## LaRu2 deposited on CdZnTe2(001)
ML-r²SCAN results
interface energy per unit area: -1.10 J/m2

## niobium dihydride deposited on O-terminated diamond(100)
ML-r²SCAN results
interface energy per unit area: -4.03 J/m2

## Rh2Sn on GaN(0001)
ML-r²SCAN results
interface energy per unit area: 1.49 J/m2

## TiAl2 deposited on aluminum arsenide (001)
ML-r²SCAN results
interface energy per unit area: 1.06 J/m2